Rough figures, taken from calculations and perturbed at random

* zinc-blende indium phosphide, Si–vacancy defect pair (Si_In–V_In): approximate HSE06 (remark: Si_In–v_In can rearrange into a lower defect; v_In(0) can rearrange into a lower defect; the host may rearrange around v_In(0); v_In can rearrange into a lower defect) binding energy (energy released on pairing) for neutral pair from neutral constituents 1.52 eV
* h-boron nitride (P6_3/mmc), Be–vacancy defect pair (Be_B–V_B): approximate HSE06 (remark: Be_B–v_B(0) can rearrange into a lower defect; Be_B–v_B(0) has rearranged away from the named sites; Be_B–v_B can rearrange into a lower defect) E_CBM - E(-/0) 3.8 eV